Estimates, from a fitted model

Columns: ML-estimated thermal conductivity λ [W/m·K]; ML-estimated highest phonon frequency [meV]; ML-estimated mean atomic volume [Å³]; ML-estimated Young's modulus E [GPa]
Ag9LiS5 = 0.32, 44.0, 19.27, 35.1
Hg0.95Cd0.05Se = 1.0, 21.4, 28.1, 38.7
CrTe2O7 = 5.9, 106, 12.35, 164
HoScSe3 = 1.3, 31.4, 24.0, 82
CoHgISe = 1.2, 35.1, 26.3, 32.0
Ag3As4Se9Tl3 = 0.40, 32.3, 25.6, 27.2
AlClS = 3.1, 67.1, 22.9, 32.1
Tb0.7Y0.3Ni2B2C = 22, 130, 11.03, 198
AlInS3 = 1.4, 60.4, 22.9, 49.9
Nd2Se4Zn = 1.3, 28.9, 25.8, 70
Fe0.8B0.2F3 = 3.3, 114, 13.00, 51
AlNa6P3 = 1.7, 49.3, 23.0, 40.6
AgSe2Y = 1.0, 24.5, 24.8, 62
AgH2In = 12, 150, 13.40, 53
Li2O7P2Sr = 1.7, 144, 12.38, 79
Pb0.22Sn0.78S = 0.63, 33.4, 24.8, 49.5